compound & space group & theory & predicted energy band gap [eV] \\
\hline
trigonal Mg₂HfAsO₆ & P3m1 & ML-HSE06 & 2.11 \\
monoclinic ordered Cs₀.₅Rb₁.₅Hf₀.₂₅Zr₀.₇₅Sc₂S₆ & P2₁ & ML-HSE06 & 2.53 \\